ML-DFT (r2SCAN) gives PaRuSiP7 [P-3] (at 300 kelvin) a phonon frequency at which cumulative κ_lat reaches 50% of the total of 63.4 cm⁻¹.

ML-DFT (r2SCAN) gives KGa3As2Se2 [P-4m2] (at 300 K) a phonon frequency at which cumulative κ_lat reaches 50% of the total of 62.2 cm⁻¹.